Rough figures, taken from calculations and perturbed at random

* zinc-blende CdTe (F-43m), Ag on Cd's site next to Ga on Cd's site: approximate HSE06 pairing energy for Fermi level at the conduction band minimum (energy cost of separating the pair) 0.25 eV